Estimates, from a fitted model

Columns: ML-estimated C11 [GPa]; ML-estimated formation enthalpy [eV/atom]; ML-estimated average volume per atom [Å³]
SiGe2Mo5: 414, -0.26, 14.6
BaTc (Pm-3m): 58, 0.30, 32
CsYF4: 78, -4.0, 18.5
Mo3Sb4.49Te2.51: 169, -0.19, 23
CeP12Pd4: 200, -0.54, 17.0
MnF4 (I41/a): 55, -2.3, 12.5
I3Sc: 30.7, -1.4, 38
Rb4InSbF12: 41.5, -2.9, 17.2
Sb0.9P0.1: 95, -0.02, 29
SrNd6Ti6Ge2O26: 263, -3.3, 12.2
Rb6Mn5Zn3F32: 68, -2.8, 14.7
S5N4F22: 9.5, -1.3, 15.1
Ir0.99Pt0.01O2 (P42/mnm): 352, -0.8, 10.6
MnTi: 170, -0.27, 14.0
RbCS: 24.4, -0.53, 26
GdDy3Ta3SbO16: 256, -3.3, 12.7
Ba2Zr7O16: 272, -3.8, 13.3
Zr(CrO4)2: 115, -2.2, 14.6
LiBrO3: 67, -0.74, 13.3
HoPd2B2C: 266, -0.55, 12.5
Ag3Ni: 150, 0.13, 15.5
Ho3TiP3O14: 224, -3.3, 12.2
TiS3O8: 56, -1.7, 14.2
MnNRh: 275, -0.23, 11.2
Li0.9Na0.1F: 107, -3.2, 8.8
PrTe0.8Se0.2Cl (P4/nmm): 93, -2.2, 27
Tb3Mg3Au: 80, -0.36, 26
YTiNb: 114, -0.02, 22
Ba2Pd3Au: 102, -0.68, 23
La3CoSb2S9 (P63/mmc): 92, -1.4, 23
Gd6AgGe3I7: 61, -1.3, 33
ErMnSe3: 96, -1.4, 23